{"formula": "YIn(PS4)2", "sg": "I-4m2", "xc": "ML-DFT-r2SCAN", "highest longitudinal-optic (LO) polar mode frequency [cm⁻¹]": 624}
{"formula": "CdMnSn(PO4)3", "sg": "Cc", "xc": "ML-PBEsol+U", "highest longitudinal-optic (LO) polar mode frequency [cm⁻¹]": 1234}
{"formula": "ZnTm2Te4", "sg": "Pnma", "xc": "ML-DFT-r2SCAN", "highest longitudinal-optic (LO) polar mode frequency [cm⁻¹]": 196}
{"formula": "Rb7NaTlHg14Br37", "sg": "P21/c", "xc": "ML-r2SCAN+rVV10 and r2SCAN", "highest longitudinal-optic (LO) polar mode frequency [cm⁻¹]": 228}